compound & theory & remark & ΦBp [eV] \\
\hline
MoB(001) [I41/amd] contact to SrBi2Ta2O9(110) [Cmc21] & ML-r²SCAN+rVV10 with HSE06 band edges & this method failed a lab check & 3.11 \\
Im-3m Fe(100) on Pnma Li3PO4(101) & ML-r²SCAN+rVV10 with HSE06 band edges & this method failed a lab check & 5.18 \\